BeS (space group P63mc), Si replacing Be
functional: an ML model of the study of a defect (r2SCAN+rVV10, against HSE06's band edges, with one trapped carrier's self-interaction removed)
remark: further charges may be stable
defect formation enthalpy at mid-gap E_F under the growth conditions most favourable to the defect: 1.91 eV

perovskite LaRhO3, Zr replacing La, Δμ at the growth limit of lowest defect ΔH_f
functional: ML-r2SCAN with HSE06 band edges
remark: further charges may be stable
formation energy for E_F in the middle of the band gap: 1.27 eV

M-type TbTaO4, Ho replacing Tb, Δμ at the growth limit of lowest defect ΔH_f
functional: ML-r2SCAN with HSE06 band edges
remark: further charges may be stable
formation energy for E_F in the middle of the band gap: 0.00 eV

CdMgTe2 (space group I-42d), Cd vacancy, in the growth that favours it most
functional: ML-r2SCAN+rVV10 with HSE06 band edges
remark: further charges may be stable
formation energy for E_F in the middle of the band gap: 1.33 eV

Sn4Ge4WS7O40 (space group Cc), Sn self-interstitial, Δμ at the growth limit of lowest defect ΔH_f
functional: ML-r2SCAN with HSE06 band edges
remark: further charges may be stable
formation energy for E_F in the middle of the band gap: 1.40 eV

C13H12N2O (space group P-1), O self-interstitial, Δμ at the growth limit of lowest defect ΔH_f
functional: ML-r2SCAN with HSE06 band edges
remark: further charges may be stable
formation energy for E_F in the middle of the band gap: 1.63 eV

Bi14Mo5O36 (space group C2), Mn on Mo's site, in the growth that favours it most
functional: ML-r2SCAN with HSE06 band edges
remark: further charges may be stable
formation energy for E_F in the middle of the band gap: 1.30 eV

Ge (space group P63/mmc), substitutional P impurity, Δμ at the growth limit of lowest defect ΔH_f
functional: ML-r2SCAN with HSE06 band edges
remark: further charges may be stable
formation energy for E_F in the middle of the band gap: 0.54 eV

ordered Ga0.5Al0.5N (space group Pmc21), Si replacing Ga, Δμ at the growth limit of lowest defect ΔH_f
functional: ML-r2SCAN with HSE06 band edges
remark: further charges may be stable
formation energy for E_F in the middle of the band gap: -0.43 eV

NaNd3GeS7 (space group P63), Nd vacancy, in the growth that favours it most
functional: ML-r2SCAN+rVV10 with HSE06 band edges
remark: further charges may be stable
formation energy for E_F in the middle of the band gap: 1.85 eV

Ti3O3N2 (space group C2/m), Ga on Ti's site
functional: an ML model of the study of a defect (r2SCAN, against HSE06's band edges)
remark: further charges may be stable
defect formation enthalpy at mid-gap E_F under the growth conditions most favourable to the defect: 1.92 eV

MnGeO3 (space group Pbca), Ga replacing Ge, Δμ at the growth limit of lowest defect ΔH_f
functional: ML-r2SCAN with HSE06 band edges
remark: further charges may be stable
formation energy for E_F in the middle of the band gap: 0.56 eV